# ML estimates for possibly hypothetical materials (not first-principles results)

orthorhombic Sr₅Ga₄O₄Se₇ [Imm2, orthorhombic] | ML-r²SCAN+rVV10 | predicted volume deformation potential of the minimum direct band gap -1.99 eV
rhombohedral BaCaI₆ [R-3m, rhombohedral] | ML-DFT (r2SCAN) | predicted volume deformation potential of the minimum direct band gap 1.32 eV
hexagonal Ca₃AsP₂ [P-62m, hexagonal] | ML-r²SCAN+rVV10 | predicted volume deformation potential of the minimum direct band gap -0.36 eV
trigonal Y₃Cr₂In₃Cu₆P₄O₂₈ [P-3m1, trigonal] | ML-DFT (r2SCAN) | predicted volume deformation potential of the minimum direct band gap -0.48 eV
tetragonal Cs₄MnCrGaO₇ [P4/nmm, tetragonal] | ML-r²SCAN+U | predicted volume deformation potential of the minimum direct band gap -0.77 eV
trigonal PrGeBO₅ [P3₁, trigonal] | ML-DFT (r2SCAN) (remark: 4f levels left out) | predicted volume deformation potential of the minimum direct band gap -4.01 eV
trigonal Ba₆PtTi₅O₁₈ [P3m1, trigonal] | ML-DFT (r2SCAN) | predicted volume deformation potential of the minimum direct band gap -0.78 eV
tetragonal Eu₂GeO₃Cl₂ [I4/m, tetragonal] | ML-DFT (r2SCAN) | predicted volume deformation potential of the minimum direct band gap 0.24 eV
CaHg2O2 [P63/mmc] | ML-DFT (r2SCAN) | predicted volume deformation potential of the minimum direct band gap 0.28 eV
monoclinic SrCuCo₂F₈ [P2₁/c, monoclinic] | ML-DFT (r2SCAN) | predicted volume deformation potential of the minimum direct band gap 0.94 eV
orthorhombic SrLuAuTe₂Se [Cmcm, orthorhombic] | ML-r²SCAN+rVV10 | predicted volume deformation potential of the minimum direct band gap 1.45 eV
monoclinic Ba₂Y₂Zn₈O₁₃ [Cm, monoclinic] | ML-DFT (r2SCAN) | predicted volume deformation potential of the minimum direct band gap -1.99 eV
orthorhombic CaYAgS₃ [Cmcm, orthorhombic] | ML-DFT (r2SCAN) | predicted volume deformation potential of the minimum direct band gap 0.44 eV
Hg2Mg(AsO4)2 [R3] | ML-r²SCAN+U | predicted volume deformation potential of the minimum direct band gap -1.33 eV
Ca2ScVN4 [Pmn21] | ML-DFT (r2SCAN) | predicted volume deformation potential of the minimum direct band gap -1.23 eV
triclinic Si₂TlAlO₄ [P-1, triclinic] | ML-r²SCAN+U | predicted volume deformation potential of the minimum direct band gap 0.70 eV
ErCuMo2O8 [P-1] | ML-DFT (r2SCAN) (remark: 4f levels left out) | predicted volume deformation potential of the minimum direct band gap 2.82 eV
Li2CaSn2Te4 [P-1] | ML-DFT (r2SCAN) | predicted volume deformation potential of the minimum direct band gap 2.03 eV
cubic Li₄Be₃(AsO₄)₃Cl [P-43n, cubic] | ML-DFT (r2SCAN) | predicted volume deformation potential of the minimum direct band gap -4.23 eV
RbYbGeO4 [Cm] | ML-DFT (r2SCAN) | predicted volume deformation potential of the minimum direct band gap -0.88 eV
orthorhombic CaMgPt₂O₆ [Pmma, orthorhombic] | ML-DFT (r2SCAN) | predicted volume deformation potential of the minimum direct band gap -2.44 eV
CuBe(SeO3)2 [P21/c] | ML-DFT (r2SCAN) | predicted volume deformation potential of the minimum direct band gap 0.23 eV
monoclinic B₁₀H₁₈SrO₉ [C2/c, monoclinic] | ML-r²SCAN+rVV10 | predicted volume deformation potential of the minimum direct band gap -0.48 eV
monoclinic La₃CrTi₃O₁₂ [Pm, monoclinic] | ML-r²SCAN+U | predicted volume deformation potential of the minimum direct band gap 2.24 eV
hexagonal MgBe₄C₂HF [P6₃mc, hexagonal] | ML-DFT (r2SCAN) | predicted volume deformation potential of the minimum direct band gap -1.15 eV
orthorhombic DyBO₃ [Pnma, orthorhombic] | ML-DFT (r2SCAN) (remark: 4f levels left out) | predicted volume deformation potential of the minimum direct band gap -3.06 eV
rhombohedral Sr₂CaV₂O₈ [R-3m, rhombohedral] | ML-DFT (r2SCAN) | predicted volume deformation potential of the minimum direct band gap -1.24 eV
hexagonal AgYO₂ [P6₃/mmc, hexagonal] | ML-DFT (r2SCAN) | predicted volume deformation potential of the minimum direct band gap -2.20 eV
rhombohedral In₃Ti₂F₉ [R-3c, rhombohedral] | ML-r²SCAN+U | predicted volume deformation potential of the minimum direct band gap 0.83 eV
monoclinic SrCa₂Mg₁₂O₁₅ [Cc, monoclinic] | ML-DFT (r2SCAN) | predicted volume deformation potential of the minimum direct band gap -7.03 eV